tetragonal Sr5Te4Se (space group I4/mmm) | ML-r2SCAN+rVV10 | hole mass 0.68 m_e
orthorhombic Sr3Si2O7 (space group Ima2) | ML-DFT-r2SCAN | hole mass 8.1 m_e
monoclinic Gd3TiZn3H9C2O12 (space group P2/c) | ML-r2SCAN+rVV10 | hole mass 6.2 m_e
C13H13BrF2O4 (space group P-1) | ML-r2SCAN+rVV10 | hole mass 12.1 m_e
triclinic Ca2Gd2O5 (space group P1) | ML-DFT-r2SCAN | hole mass 3.4 m_e
Ga2TeS2 (space group P1) | ML-DFT-r2SCAN | hole mass 1.17 m_e
Na3Ca2BiS6 (space group C2/m) | ML-DFT-r2SCAN | hole mass 1.90 m_e
trigonal Sc2CBr2 (space group P-3m1) | ML-r2SCAN+rVV10 | hole mass 1.10 m_e